ML estimates for real and hypothetical materials (not calculations):

When amorphous Al23Sb20As18Se39 is calculated with ML-r2SCAN+rVV10 (remark: a learned potential made the glass), the gravimetric density is 4.60 g/cm3. When Te-Ge-S-Sb glass (20 at.% Ge, 6 at.% S and 5 at.% Sb, balance Te) is calculated with ML-r2SCAN+rVV10 (remark: a learned potential made the glass), the gravimetric density is 5.34 g/cm3.